ML estimates (not first-principles results)

Q: What does ML-r2SCAN meta-GGA give for orthorhombic Ta8Ti3Nb12Zn (space group Imm2, no. 44)?
A: The plasma energy is 4.44 eV.

Task: estimate the ML-r2SCAN+rVV10 result for a CoAl(110)/BN(110) (zinc blende structure) stack (remark: this method failed a lab check).
Answer: work of separation 1.91 J m⁻²

Task: estimate the ML-r2SCAN+rVV10 with HSE06 band edges result for the Nb(111) [Im-3m]/HfZrO4(001) [P21] [ferroelectric hafnia (100)] contact (remark: this method failed a lab check).
Answer: n-type Schottky barrier height 1.31 eV

Q: What does ML-HSE06+SOC give for a GaP0.375As0.625/In0.375Al0.4375Ga0.1875P heterostructure (substrate: Al0.5625Ga0.4375As(001)) (remark: this method failed a lab check)?
A: The conduction-band offset (In0.375Al0.4375Ga0.1875P minus GaAs0.625P0.375) is -0.08 eV.

Task: estimate the ML-r2SCAN meta-GGA result for a dilute Ca solute in A15 wolfram.
Answer: solution energy E_sol (elemental solute reference) 4.30 eV

Task: estimate the ML-r2SCAN with HSE06's shift result for amorphous Y74Si26 oxide (remark: a learned potential made the glass; this method failed a lab check).
Answer: predicted Tauc-plot optical bandgap 5.74 eV

Q: What does ML-r2SCAN+rVV10 with HSE06 band edges give for an Au(001)/ScPO4(100) (zircon type) stack?
A: The n-type Schottky barrier height is 2.48 eV.

Task: estimate the ML-r2SCAN+rVV10 result for amorphous Mg32Ti30Sb26La12 oxide (remark: a learned potential made the glass).
Answer: formation energy E_f -2.80 eV per atom

Q: What does ML-evGW0 give for Bi2Rh4O9 (space group Pbam)?
A: The predicted band gap is 1.63 eV.

Task: estimate the ML-r2SCAN meta-GGA result for hexagonal thorium(IV) carbide (11-24) (space group P63/mmc, no. 194).
Answer: work function 2.64 eV

Task: estimate the ML-HSE06 hybrid DFT result for monoclinic C10H12N6O2 (space group P21/c, no. 14).
Answer: predicted band gap 3.94 eV

Task: estimate the ML-r2SCAN with HSE06 band edges result for a GdB6/GaAs(100) Schottky contact (remark: this method failed a lab check; 4f levels left out).
Answer: n-type Schottky barrier height 0.37 eV